Values estimated by a neural network for known or invented materials (not first-principles results):

glassy Te$_{0.44}$Se$_{0.24}$Ge$_{0.2}$Ga$_{0.12}$ by ML-r2SCAN+rVV10 (remark: a learned potential made the glass) => formation energy -0.15 eV/atom
glassy Si$_{0.55}$Na$_{0.21}$Al$_{0.17}$B$_{0.07}$O$_{x}$ by ML-r2SCAN+rVV10 (remark: a learned potential made the glass) => formation energy -2.90 eV/atom
glassy carbon-sulfur (80 at.% C and 20 at.% S, mass density 2.713 g cm⁻³) by ML-r2SCAN+rVV10 (remark: a learned potential made the glass) => formation energy 0.44 eV/atom
glassy LaInO$_{x}$ (La:In = 86:14) by ML-r2SCAN+rVV10 (remark: a learned potential made the glass) => formation energy -3.41 eV/atom
glassy indium phosphorus oxynitride (In$_{0.72}$P$_{0.28}$O$_{0.628}$N$_{0.768}$) by ML-r2SCAN+rVV10 (remark: a learned potential made the glass) => formation energy -1.17 eV/atom
glassy Sn$_{0.54}$Te$_{0.23}$Se$_{0.23}$ by ML-r2SCAN+rVV10 (remark: a learned potential made the glass) => formation energy -0.13 eV/atom
amorphous Si97Ta3 oxynitride with 40% N by ML-r2SCAN+rVV10 (remark: a learned potential made the glass) => formation energy -2.10 eV/atom
amorphous Hf54La25Zr11Si10 oxide by ML-r2SCAN+rVV10 (remark: a learned potential made the glass) => formation energy -3.68 eV/atom
glassy C$_{0.7}$B$_{0.18}$Nb$_{0.12}$ by ML-r²SCAN (remark: a learned potential made the glass) => formation energy 0.21 eV/atom
amorphous Ta16Zn46As38 by ML-r2SCAN+rVV10 (remark: a learned potential made the glass) => formation energy -0.10 eV/atom
amorphous Si58Ti24P18 oxide by ML-r2SCAN+rVV10 (remark: a learned potential made the glass) => formation energy -2.91 eV/atom
glassy Ta$_{0.52}$Lu$_{0.19}$Ti$_{0.18}$Hf$_{0.11}$O$_{x}$ by ML-r2SCAN+rVV10 (remark: a learned potential made the glass) => formation energy -3.29 eV/atom
glassy Si$_{0.79}$P$_{0.18}$La$_{0.03}$O$_{x}$ by ML-r2SCAN+rVV10 (remark: a learned potential made the glass) => formation energy -2.86 eV/atom
glassy Fe$_{0.6}$P$_{0.18}$C$_{0.12}$Si$_{0.1}$ by ML-r²SCAN (remark: a learned potential made the glass) => formation energy 0.03 eV/atom
glassy Ti$_{0.41}$Mg$_{0.41}$Zr$_{0.18}$O$_{x}$ by ML-r2SCAN+rVV10 (remark: a learned potential made the glass) => formation energy -3.28 eV/atom
glassy Te$_{0.45}$S$_{0.4}$Ta$_{0.12}$Se$_{0.03}$ by ML-r2SCAN+rVV10 (remark: a learned potential made the glass) => formation energy -0.16 eV/atom